# Machine-learning estimates (not first-principles results)

We ran ML-r2SCAN+rVV10 on SrGeSe3 (Pnma) (at 300 K) and found that its κ<sub>L</sub> is 1.23 W/(m K).
We ran ML-DFT (r2SCAN) on calcium bismuth niobate (Cmc2<sub>1</sub>, No. 36) (T = 300 K) and found that its κ<sub>L</sub> is 1.37 W/(m K).